formula; symmetry; system; functional; remark; result
I4/mcm CuAl2 (110) on top of Fdd2 Au2O3 (100); -; -; ML-r²SCAN+rVV10 with HSE06 band edges; this method failed a lab check; electron barrier 0.97 eV
a-Y14.6Si13.4Al9.3O62.7; -; -; ML-r2SCAN meta-GGA; a learned potential made the glass; formation energy -3.33 eV/atom
a-Ge33.9O62.8N3.3; -; -; ML-r2SCAN meta-GGA; a learned potential made the glass; formation energy -2.01 eV/atom
Li12Ce7O19(O2); P1; -; ML-r2SCAN meta-GGA; -; bulk modulus 90 GPa
AlCu2BS4; I-4, no. 82; B/Al site exchange, charge: 0; ML-r2SCAN meta-GGA; -; energy to exchange two nearby atoms 0.53 eV
CdSiAsN; I2_12_12_1, no. 24; -; ML-r2SCAN meta-GGA; -; electronic permittivity by r2SCAN 8.6
Rb2Cu3(SeO3)4; P-1; (010) surface, from the bulk band edges; ML-r2SCAN meta-GGA; -; ionization potential 5.44 eV
ordered HfSb0.25As0.25P0.5; P-6m2, no. 187; -; ML-r2SCAN meta-GGA; -; plasma frequency 2.67 eV